Surrogate-model predictions

Compound; Symmetry; Case; Method; Remark; (0/+1) charge transition level above the VBM [eV]
monoclinic hafnia; No. 14; Fe_Hf–Ti_Hf; ML-predicted HSE06 hybrid DFT; shallow levels aren't counted; 0.72